Compound  Space group  System  Functional  Remark  Result
Co3Ti3Te2O16  Cm  -  ML-r²SCAN+U and HSE06  -  electronic permittivity 4.85
double-layer Ni$_2$WTe$_2$  -  -  ML-r²SCAN+rVV10  this method failed a lab check  work of separation 0.377 J/m²
B4 Li6 O16 S1 Sn2 (100)  Fd$\bar{3}$  -  ML-r²SCAN  -  ionization potential 6.32 eV
Cd1 S4 Zn3  P$\bar{4}$3m  $\mathrm{In_{Cd}}$ defect  ML-HSE06  further charges may be stable  transition level above valence band (+1/0) 2.91 eV